Estimates, from a fitted model

# ML-estimated direct bandgap [eV]; ML-estimated melting point [K]; ML-estimated Debye temperature [K]; ML-estimated incompressibility [gigapascals]; ML-estimated room-temperature thermal conductivity [W/(m K)]
SiAsS: 2.74 959 233 20.9 4.79
Sn4S3O: 1.41 1037 224 33.0 1.22
Na2S0.99Se0.01: 3.77 1427 366 30.9 6.9
GaSe2: 2.22 1091 208 29.6 2.09